{"formula": "Cl6InPbPu", "sg": "Fdd2", "xc": "ML-r2SCAN+rVV10", "energy of formation [eV per atom]": -1.75}
{"formula": "H37C23N2ClO7", "sg": "P3", "xc": "ML-r2SCAN+rVV10", "energy of formation [eV per atom]": -0.31}
{"formula": "AgCsSe3Si", "sg": "Cmcm", "xc": "ML-HSEsol", "energy of formation [eV per atom]": -0.75}
{"formula": "Cl5K2MgRb", "sg": "Immm", "xc": "ML-r2SCAN+rVV10", "energy of formation [eV per atom]": -2.26}